Machine-learning estimates, not calculations

{"compound": "P63/mmc Tc(10-10) on P42/ncm AuBr(001)", "method": "ML-predicted r2SCAN+rVV10", "remark": "this method failed a lab check: work of separation", "work of separation [J/m²]": 0.9}